Estimated by a model fitted to DFT

When CaCu5-type YCo5(11-21) grown on orthorhombic Sr2Ge(010) is calculated with ML-r2SCAN+rVV10 (remark: this method failed a lab check: work of separation), the work of separation is 2.28 J/m².
We ran ML-r2SCAN+rVV10 on hexagonal TaSi2(10-11) grown on rhombohedral Sb2TeSe2(0001) (remark: this method failed a lab check: work of separation) and found that its work of separation is 1.15 J/m².
When cubic Fe(110) grown on tetragonal CoPt(101) is calculated with ML-r2SCAN+rVV10, the work of separation is 4.68 J/m².
When bcc Mo(110) grown on CsCl-type TlCl(100) is calculated with ML-r2SCAN+rVV10 (remark: this method failed a lab check: work of separation), the work of separation is 0.61 J/m².
When rhombohedral RbErS2(10-14) grown on hexagonal AlN(11-20) is calculated with ML-r2SCAN+rVV10, the work of separation is 0.84 J/m².
We ran ML-r2SCAN+rVV10 on Fm-3m Li2S(111) on Fm-3m HfO2(111) and found that its work of separation is 0.45 J/m².
When cubic YSb(100) grown on tetragonal Ta2B(211) is calculated with ML-r2SCAN+rVV10, the work of separation is 2.41 J/m².
When L21 Co2FeAl(110) grown on trigonal Ag2F(10-10) is calculated with ML-r2SCAN+rVV10, the work of separation is 2.09 J/m².
We ran ML-r2SCAN+rVV10 on tetragonal Nb5Se4(100) grown on cubic Li2S(111) (remark: this method failed a lab check: work of separation) and found that its work of separation is 0.2 J/m².
When C15 MgCu2(110) grown on cubic BAs(110) is calculated with ML-r2SCAN+rVV10 (remark: this method failed a lab check: work of separation), the work of separation is 2.16 J/m².
When orthorhombic V6Si5(010) grown on rhombohedral IrF3(10-14) is calculated with ML-r2SCAN+rVV10 (remark: this method failed a lab check: work of separation), the work of separation is 4.73 J/m².
When cubic NbC(100) grown on cubic CsPbF3(110) is calculated with ML-r2SCAN+rVV10 (remark: this method failed a lab check: work of separation), the work of separation is 0.75 J/m².
When cubic La(111) grown on α-Th(110) is calculated with ML-r2SCAN+rVV10, the work of separation is 2.04 J/m².
When Al(001) on bixbyite-structured In2O3(110) is calculated with ML-r2SCAN+rVV10 (remark: this method failed a lab check: a work of adhesion's change between two substrates), the work of separation is 2.19 J/m².
When P-31c Ti3O(0001) on P63/mcm Ta5N6(0001) is calculated with ML-r2SCAN+rVV10, the work of separation is 3.13 J/m².
We ran ML-r2SCAN+rVV10 on Pm-3m LaMg(110) on Im-3m Nb(100) and found that its work of separation is 2.69 J/m².